formula & functional & remark & result \\
\hline
HgCdSe (Hg fraction 0.625)/In₀.₆₂₅Al₀.₃₇₅As₀.₃₇₅Sb₀.₆₂₅ heterostructure, strained to GaSb (001) & ML-HSE06+SOC & this method failed a lab check & CBO (In₀.₆₂₅Al₀.₃₇₅As₀.₃₇₅Sb₀.₆₂₅ relative to Hg₀.₆₂₅Cd₀.₃₇₅Se) 1.09 eV \\
Al0.4375Ga0.5625As/GaAs0.9375P0.0625 on GaAs(001) & ML-HSE06+SOC & this method failed a lab check & CBO (GaAs₀.₉₃₇₅P₀.₀₆₂₅ relative to Al₀.₄₃₇₅Ga₀.₅₆₂₅As) -0.33 eV \\